Estimated by a model fitted to DFT

crystal	functional	remark	work of separation [J/m^2]
Pnma PtSi(100) on R-3m NaErS2(10-11)	ML-estimated r2SCAN+rVV10	this method failed a lab check: work of separation	1.11
film of tetragonal Ti₅Te₄ (110) on cubic ErMg (110)	ML-estimated r2SCAN+rVV10	-	1.54
film of rhombohedral Y₂C (0001) on tetragonal Hf₃Te₂ (001)	ML-estimated r2SCAN+rVV10	-	1.55
Fm-3m SrF2(110) on Cmc21 K2S3(100)	ML-estimated r2SCAN+rVV10	-	0.33
film of tetragonal Hf₅Te₄ (110) on tetragonal IrO₂ (100)	ML-estimated r2SCAN+rVV10	-	2.55
film of tetragonal CuInTe₂ (110) on cubic IrAs₃ (110)	ML-estimated r2SCAN+rVV10	-	1.36
P4/mbm Ta3B2(100) on I41/amd ZrSiO4(100)	ML-estimated r2SCAN+rVV10	this method failed a lab check: work of separation	2.11
film of cubic LaCd (100) on trigonal Sc₂C (011̄1)	ML-estimated r2SCAN+rVV10	-	1.57
film of rhombohedral RbLuO₂ (0001) on trigonal La₂O₂S (0001)	ML-estimated r2SCAN+rVV10	-	0.22
film of cubic RuSi (100) on tetragonal Bi₂MgO₆ (100)	ML-estimated r2SCAN+rVV10	-	3.97
R-3 ZnPdF6(0001) on R-3 CaPtF6(01-12)	ML-estimated r2SCAN+rVV10	-	0.32
film of cubic TaN (100) on orthorhombic SrSi₆N₈ (100)	ML-estimated r2SCAN+rVV10	this method failed a lab check: work of separation	2.42
film of orthorhombic GeSe (100) on cubic MgSe (100)	ML-estimated r2SCAN+rVV10	-	0.35
film of cubic HoHg (110) on cubic ZnS (100)	ML-estimated r2SCAN+rVV10	this method failed a lab check: work of separation	2.02
film of hexagonal K₃P (101̄0) on cubic VFeSb (110)	ML-estimated r2SCAN+rVV10	-	1.02
film of tetragonal Ta₂Si (211) on cubic Cu (100)	ML-estimated r2SCAN+rVV10	-	3.87